Surrogate-model predictions (not calculations):

- HoOBr [R-3m], at 300 K: ML-DFT (r2SCAN) isotope-pure lattice thermal conductivity (LTC) 10 W/(m K)
- NpSbO4 [P-1]: ML-DFT (r2SCAN) lattice contribution to the thermal conductivity at 300 K (directional average, single isotope per element, r2SCAN + BTE) 2.2 W/(m K)
- TlCuNbO4 [C2/c], at 300 K: ML-DFT (r2SCAN) isotope-pure lattice thermal conductivity (LTC) 1.6 W/(m K)
- Ag2S [P43212]: ML-DFT (r2SCAN) lattice contribution to the thermal conductivity at 300 K (directional average, single isotope per element, r2SCAN + BTE) 0.6 W/(m K)
- MgMnO2F2 [P2/c], at 300 K: ML-r2SCAN+U isotope-pure lattice thermal conductivity (LTC) 15 W/(m K)
- GePdS3 [Pnma], at 300 K: ML-DFT (r2SCAN) isotope-pure lattice thermal conductivity (LTC) 12 W/(m K)
- Y8Mg3Cd3Te2Se16 [P-4m2], at 300 K: ML-r2SCAN+rVV10 isotope-pure lattice thermal conductivity (LTC) 3 W/(m K)
- Au2GeMoO6 [C2/m]: ML-DFT (r2SCAN) lattice contribution to the thermal conductivity at 300 K (directional average, single isotope per element, r2SCAN + BTE) 8 W/(m K)
- CaCdP2S6 [C2], at 300 K: ML-r2SCAN+rVV10 isotope-pure lattice thermal conductivity (LTC) 1.8 W/(m K)
- Ga2AsTe [P-3m1]: ML-r2SCAN+rVV10 lattice contribution to the thermal conductivity at 300 K (directional average, single isotope per element, r2SCAN + BTE) 16 W/(m K)
- NiSb2O6 [P-31m]: ML-r2SCAN+rVV10 lattice contribution to the thermal conductivity at 300 K (directional average, single isotope per element, r2SCAN + BTE) 17 W/(m K)
- Sr2SnBiAs [P21/m], at 300 K: ML-r2SCAN+rVV10 isotope-pure lattice thermal conductivity (LTC) 1.2 W/(m K)
- FrHg3Cd3GeAs3Se12 [R3], temperature: 300: ML-r2SCAN+rVV10 lattice contribution to the thermal conductivity at 300 K (directional average, single isotope per element, r2SCAN + BTE) 0.28 W/(m K)
- Ag3VO4 [P-421c]: ML-DFT (r2SCAN) lattice contribution to the thermal conductivity at 300 K (directional average, single isotope per element, r2SCAN + BTE) 0.8 W/(m K)
- BaMgB2O5 [C2], at 300 K: ML-DFT (r2SCAN) isotope-pure lattice thermal conductivity (LTC) 2.3 W/(m K)
- Tb3GaS6 [Cmc21]: ML-r2SCAN+rVV10 lattice contribution to the thermal conductivity at 300 K (directional average, single isotope per element, r2SCAN + BTE) 4 W/(m K)
- CsNa6Sc7Te9Se5 [P-1], at 300 K: ML-r2SCAN+rVV10 isotope-pure lattice thermal conductivity (LTC) 1.1 W/(m K)
- In3SbSe6 [P-1]: ML-r2SCAN+rVV10 lattice contribution to the thermal conductivity at 300 K (directional average, single isotope per element, r2SCAN + BTE) 0.7 W/(m K)
- SiSbTe3 [P-31m]: ML-r2SCAN+rVV10 lattice contribution to the thermal conductivity at 300 K (directional average, single isotope per element, r2SCAN + BTE) 2.0 W/(m K)
- ZnB3O8 [Iba2], at 300 K: ML-r2SCAN+U isotope-pure lattice thermal conductivity (LTC) 4 W/(m K)
- NaGe3TaO9 [P-1], at 300 K: ML-DFT (r2SCAN) isotope-pure lattice thermal conductivity (LTC) 2.6 W/(m K)
- Ba2Sc5TaAl2O15 [P-1], at 300 K: ML-DFT (r2SCAN) isotope-pure lattice thermal conductivity (LTC) 4 W/(m K)
- Sr3Ge2As4 [C2/c]: ML-DFT (r2SCAN) lattice contribution to the thermal conductivity at 300 K (directional average, single isotope per element, r2SCAN + BTE) 2.7 W/(m K)
- Y2FeInPo6 [P21/c], at 300 K: ML-r2SCAN+U isotope-pure lattice thermal conductivity (LTC) 0.7 W/(m K)
- MnWO4 [I41md], at 300 K: ML-r2SCAN+U isotope-pure lattice thermal conductivity (LTC) 7 W/(m K)
- PbTi2O5 [Pbam]: ML-DFT (r2SCAN) lattice contribution to the thermal conductivity at 300 K (directional average, single isotope per element, r2SCAN + BTE) 2.2 W/(m K)
- BaU2SnS4 [I222], at 300 K: ML-DFT (r2SCAN) isotope-pure lattice thermal conductivity (LTC) 1.4 W/(m K)
- Cu6TaNbTe8 [P-4m2], at 300 K: ML-DFT (r2SCAN) isotope-pure lattice thermal conductivity (LTC) 5 W/(m K)
- Ag2CdSnS4 [I-4], temperature: 300: ML-r2SCAN+rVV10 lattice contribution to the thermal conductivity at 300 K (directional average, single isotope per element, r2SCAN + BTE) 0.5 W/(m K)
- KBiGe2O6 [P-1]: ML-DFT (r2SCAN) lattice contribution to the thermal conductivity at 300 K (directional average, single isotope per element, r2SCAN + BTE) 1.5 W/(m K)
- Na2BeCl4 [Pnma], at 300 K: ML-DFT (r2SCAN) isotope-pure lattice thermal conductivity (LTC) 1.1 W/(m K)
- CsYO2 [R-3m], temperature: 300: ML-DFT (r2SCAN) lattice contribution to the thermal conductivity at 300 K (directional average, single isotope per element, r2SCAN + BTE) 6 W/(m K)